# A fitted model's guesses for possibly hypothetical materials

Calculations on the (3-1-21) surface of Pb3SnO6 (R3) with ML-r²SCAN yield an ionization potential of 5.60 eV.

Calculations on the (013) surface of Sc$_{2}$WO$_{6}$ (#13) with ML-r2SCAN+rVV10 yield an ionization potential of 7.18 eV.

With ML-r²SCAN, we obtain for the (001) surface of Sr$_{3}$Zr$_{2}$O$_{7}$ (#139) an ionization potential of 4.50 eV.

With ML-r²SCAN, we obtain for the (110) surface of Rb2Pb4O7 (P41212) an ionization potential of 4.38 eV.

With ML-r2SCAN+U, we obtain for the (101) surface of Th(SeO$_{3}$)(SeO$_{4}$) (#14) an ionization potential of 7.51 eV.

Calculations on the (012) surface of Cu$_{3}$SnP$_{7}$ (#11) with ML-r²SCAN yield an ionization potential of 4.88 eV.

With ML-r2SCAN+rVV10, we obtain for the (110) surface of Cs$_{2}$AuH$_{2}$I (#123) an ionization potential of 4.57 eV.

With ML-r2SCAN+rVV10, we obtain for the (20-1) surface of RbAg3TeSe (C2/m) an ionization potential of 4.14 eV.

With ML-r2SCAN+rVV10, we obtain for the (011) surface of Ba$_{2}$InSbS$_{5}$ (#62) an ionization potential of 4.82 eV.

Calculations on the (010) surface of Na$_{5}$NbAl$_{3}$VO$_{11}$ (#9) with ML-r²SCAN yield an ionization potential of 2.94 eV.

With ML-r2SCAN+rVV10, we obtain for the (010) surface of SrBiPS (Pmn21) an ionization potential of 4.36 eV.

Calculations on the (110) surface of ZnMgS$_{2}$ (#65) with ML-r²SCAN yield an ionization potential of 6.57 eV.

With ML-r²SCAN, we obtain for the (001) surface of potassium triborate (#4) an ionization potential of 6.00 eV.

Calculations on the (100) surface of Ce3Ge2O10 (I4mm) with ML-r²SCAN yield an ionization potential of 6.97 eV.

With ML-r2SCAN+rVV10, we obtain for the (101) surface of Cu$_{2}$Al$_{2}$Se$_{3}$S (#5) an ionization potential of 5.41 eV.

Calculations on the (10-14) surface of DyBiSe$_{3}$ (#160) with ML-r²SCAN (remark: 4f levels left out) yield an ionization potential of 5.37 eV.

Calculations on the (001) surface of Mn$_{2}$MoF$_{7}$ (#4) with ML-r2SCAN+U yield an ionization potential of 6.69 eV.

With ML-r2SCAN+rVV10, we obtain for the (010) surface of Ta3NbAs4O20 (Cm) an ionization potential of 7.81 eV.

Calculations on the (010) surface of MgInPS (#31) with ML-r2SCAN+rVV10 yield an ionization potential of 5.66 eV.

With ML-r²SCAN, we obtain for the (100) surface of Ca2Hf3O8 (C2/m) an ionization potential of 4.46 eV.

With ML-r²SCAN, we obtain for the (201) surface of Ba$_{2}$OSe (#59) an ionization potential of 3.67 eV.

Calculations on the (11-2) surface of La$_{2}$TiO$_{5}$ (#15) with ML-r²SCAN yield an ionization potential of 5.98 eV.

With ML-r²SCAN, we obtain for the (11-1) surface of Sr$_{2}$ZrTiO$_{6}$ (#7) an ionization potential of 5.65 eV.

Calculations on the (111) surface of Ba2RhAlO5 (I4/mcm) with ML-r²SCAN yield an ionization potential of 3.33 eV.

Calculations on the (010) surface of zinc metagermanate (#15) with ML-r2SCAN+rVV10 yield an ionization potential of 7.25 eV.

Calculations on the (11-20) surface of In$_{4}$ClF$_{3}$ (#146) with ML-r2SCAN+rVV10 yield an ionization potential of 4.87 eV.

With ML-r²SCAN, we obtain for the (01-3) surface of SrMg$_{2}$F$_{6}$ (#2) an ionization potential of 8.59 eV.

With ML-r²SCAN, we obtain for the (0001) surface of RbSbTeO6 (P312) an ionization potential of 5.45 eV.

With ML-r2SCAN+rVV10, we obtain for the (010) surface of LaTiNbO6 (Pna21) an ionization potential of 6.84 eV.

Calculations on the (10-14) surface of WBO3 (R-3c) with ML-r2SCAN+U yield an ionization potential of 5.06 eV.

With ML-r²SCAN, we obtain for the (310) surface of Ag$_{3}$AuSe$_{2}$ (#214) an ionization potential of 5.18 eV.

With ML-r2SCAN+rVV10, we obtain for the (20-21) surface of HgMo2Te4 (P-6m2) an ionization potential of 4.87 eV.